Output of a DFT surrogate for possibly hypothetical materials:

When orthorhombic WRh2Pt [Ama2, #40] is calculated with ML-DFT-r2SCAN, the compression modulus is 310 GPa.

When orthorhombic Al11Tc4RuW3 [Pmm2, #25] is calculated with ML-DFT-r2SCAN, the compression modulus is 196 GPa.

We ran ML-DFT-r2SCAN on Sr2Be3RuGe4 [P-4m2] and found that its compression modulus is 80 GPa.

We ran ML-DFT-r2SCAN on tetragonal Ti2MnZr9 [P4/mmm, #123] and found that its compression modulus is 93 GPa.

When monoclinic MnNbO4 [C2/c, #15] is calculated with ML-DFT-r2SCAN, the compression modulus is 134 GPa.

We ran ML-DFT-r2SCAN on LaCa2 [Immm] and found that its compression modulus is 18.7 GPa.

When orthorhombic Ba15Ga24Ag15Sn16 [Cmme, #67] is calculated with ML-DFT-r2SCAN, the compression modulus is 50.0 GPa.

When orthorhombic Cu8Au2Ge [Pca2_1, #29] is calculated with ML-DFT-r2SCAN, the compression modulus is 151 GPa.

When monoclinic Ti4MnV3 [C2/m, #12] is calculated with ML-DFT-r2SCAN, the compression modulus is 106 GPa.

We ran ML-r2SCAN+rVV10 on monoclinic C18H17IO3 [P2_1, #4] and found that its compression modulus is 11.3 GPa.

When triclinic CuNi7Ge8N16 [P1, #1] is calculated with ML-DFT-r2SCAN, the compression modulus is 188 GPa.

When tetragonal TiH2Pt2Br6Cl4 [I-4m2, #119] is calculated with ML-r2SCAN+rVV10, the compression modulus is 16.5 GPa.